Machine-learning estimates, not calculations

Q: What does estimated r2SCAN+rVV10 give for hexagonal Y5Ge3 (10-10) on monoclinic NbSe3 (001)?
A: The work of separation is 2.35 J m-2.

Q: What does estimated r2SCAN+rVV10 give for rhombohedral LiPb (11-20) on cubic BAs (110) (remark: this method failed a lab check: work of separation)?
A: The work of separation is 1.09 J m-2.